InSb(110)/Ge(111) junction, lattice match 2; ML-r2SCAN+rVV10 (remark: this method failed a lab check); work of separation (WoS): 1.31 J/m2
MgB<sub>7</sub>(011)/MgCN<sub>2</sub>(01-12) junction; ML-r2SCAN+rVV10 (remark: this method failed a lab check); work of separation (WoS): 0.92 J/m2
Sr<sub>3</sub>SiO<sub>5</sub>(101)/Si(110) junction, lattice match 4; ML-r2SCAN+rVV10 (remark: this method failed a lab check); work of separation (WoS): 1.79 J/m2
Ba<sub>2</sub>PCl(10-14)/rhombohedral Al<sub>2</sub>O<sub>3</sub>(0001) junction; ML-r2SCAN+rVV10 (remark: this method failed a lab check); work of separation (WoS): 1.51 J/m2
Au(100)/Sc<sub>2</sub>O<sub>2</sub>S(0001) junction; ML-r2SCAN+rVV10 (remark: this method failed a lab check); work of separation (WoS): 0.71 J/m2
TiAl(110)/Si(111) junction; ML-r2SCAN+rVV10 (remark: this method failed a lab check); work of separation (WoS): 2.81 J/m2
Ti<sub>5</sub>Si<sub>4</sub>(001)/CuGaTe<sub>2</sub>(110) junction; ML-r2SCAN+rVV10 (remark: this method failed a lab check); work of separation (WoS): 1.83 J/m2
TaSi<sub>2</sub>(0001)/Bi<sub>2</sub>MgO<sub>6</sub>(101) junction; ML-r2SCAN+rVV10 (remark: this method failed a lab check); work of separation (WoS): 4.98 J/m2
ErMg(100)/CuFeO<sub>2</sub>(01-12) junction; ML-r2SCAN+rVV10 (remark: this method failed a lab check); work of separation (WoS): 3.51 J/m2
LaOBr(001)/SrMg<sub>2</sub>As<sub>2</sub>(0001) junction; ML-r2SCAN+rVV10 (remark: this method failed a lab check); work of separation (WoS): 0.31 J/m2
TaC(100)/trigonal La<sub>2</sub>O<sub>3</sub>(0001) junction; ML-r2SCAN+rVV10 (remark: this method failed a lab check); work of separation (WoS): 1.33 J/m2
AgBr(100)/monoclinic HfZrO<sub>4</sub>(102) [ferroelectric hafnia (210)] junction; ML-r2SCAN+rVV10 (remark: this method failed a lab check); work of separation (WoS): 0.89 J/m2